Surrogate-model predictions

Task: estimate the surrogate HSE06 result for a Lu atom occupying a Si site next to the N vacancy in β-Si3N4.
Answer: binding energy (attraction positive) for Lu_Si(-1) + v_N(-1) → Lu_Si–v_N(-2) 1.26 eV

Task: estimate the ML-predicted HSE06 result for the As-on-La substitution next to the O vacancy in hexagonal La2O3 (P-3m1) (remark: shallow levels aren't counted).
Answer: transition level above valence band (-3/-4) 4.62 eV

Q: What does ML-HSE06 give for B on Si's site next to Lu on Si's site in silicon?
A: The binding energy (positive if they attract) (between neutral defects) is 1.18 eV.

Q: What does estimated HSE06 give for a complex of substitutional arsenic on the nitrogen sublattice and copper replacing a gallium atom in wurtzite GaN (P63mc) (remark: shallow levels aren't counted)?
A: The +2/+1 level relative to the VBM is 0.23 eV.

Q: What does estimated HSE06 give for a nearest-neighbor pair of a tungsten atom occupying a tin site and substitutional carbon on the oxygen sublattice in cassiterite (SnO2)?
A: The binding energy for all-neutral constituents is 2.58 eV.

Q: What does surrogate HSE06 give for the Ge_Zn-V_Zn pair with charge 0 in zinc-blende ZnS?
A: The energy barrier for diffusion (excluding formation) is 1.91 eV.

Task: estimate the estimated HSE06 result for interstitial Ni directly beside the N-on-O substitution in beta-Ga2O3 (remark: shallow levels aren't counted).
Answer: transition level below conduction band (0/-1) 0.38 eV

Q: What does ML-predicted HSE06 give for As on the Si sublattice next to Y occupying one Si site in α-quartz SiO2 (P3221)?
A: The pair binding energy for a Fermi level at the valence band's top is -0.07 eV.

Q: What does surrogate r2SCAN give for Re_N bound to a nearest-neighbour N vacancy in rock-salt ZrN?
A: The hopping barrier for long-range diffusion is 3.99 eV.

Task: estimate the surrogate HSE06 result for In in place of one Si atom next to Nb substituting for Si in zircon-type HfSiO4.
Answer: defect-pair binding energy for In_Si(0) + Nb_Si(+1) → In_Si–Nb_Si(+1) 0.17 eV

Q: What does surrogate HSE06 give for a nearest-neighbor pair of interstitial N and a Mn atom at an interstitial site in monoclinic HfO2 (P21/c) (remark: shallow levels aren't counted)?
A: The transition level above valence band (-2/-3) is 4.58 eV.

Q: What does ML-estimated HSE06 give for substitutional Li on the Al site paired with Ga occupying one Al site at nearest-neighbour distance in θ-Al2O3?
A: The fixed-charge binding energy (q = -1) is -0.02 eV.

Task: estimate the estimated HSE06 result for the In_W-Li_W pair in bulk 2H-WSe2.
Answer: binding energy at E_F = the conduction band's bottom -1.22 eV

Q: What does ML-predicted HSE06 give for vacancy-mediated Ta diffusion in SiC (P63mc) (4H, on Si's site, paired with a vacancy of Si, charge 0)?
A: The migration barrier is 5.36 eV.

Task: estimate the surrogate r2SCAN result for Fe on interstitial sites in charge state 0 in TiO2 (rutile).
Answer: migration barrier 0.7 eV

Q: What does surrogate HSE06 give for As on C's site next to Sc on C's site in cubic diamond (C) (remark: shallow levels aren't counted)?
A: The transition level above valence band (+2/+1) is 0.87 eV.

Q: What does estimated HSE06 give for the B_Ga-F_As complex in zinc-blende GaAs (remark: shallow levels aren't counted)?
A: The transition level for +2/0 relative to the VBM is 0.69 eV.

Q: What does ML-estimated HSE06 give for F on O's site next to La on Zn's site in crystalline InGaZnO4, with Ga and Zn ordered in rows?
A: The energy released by the reaction F_O(+1) + La_Zn(+1) → F_O–La_Zn(+2) is -0.19 eV.

Task: estimate the estimated HSE06 result for interstitial platinum diffusion in InGaAs2 (P-4m2) (ordered zinc-blende, charge +2).
Answer: migration barrier 0.8 eV

Task: estimate the ML-predicted HSE06 result for Y substituting for Si adjacent to the Si monovacancy in orthorhombic Si2N2O (remark: shallow levels aren't counted).
Answer: transition level above valence band (-2/-3) 3.62 eV

Q: What does estimated HSE06 give for a complex of Ga occupying one P site and I on the P sublattice at nearest-neighbour separation in zinc-blende InP (remark: shallow levels aren't counted)?
A: The position of the +1/0 level above the VBM is 0.64 eV.

Q: What does ML-estimated HSE06 give for Ge on La's site next to W on Al's site in rhombohedral LaAlO3?
A: The complex binding energy with E_F at the conduction band's bottom is 0.88 eV.

Q: What does estimated r2SCAN give for interstitial Si atoms in the +2 charge state in bixbyite Y2O3?
A: The migration barrier is 1.84 eV.

Task: estimate the surrogate HSE06 result for a complex of the S-on-O substitution and the Ca-on-In substitution at nearest-neighbour separation in bixbyite In2O3 (Ia-3) (remark: shallow levels aren't counted).
Answer: energy of the +5/+3 transition above the valence band top 1.11 eV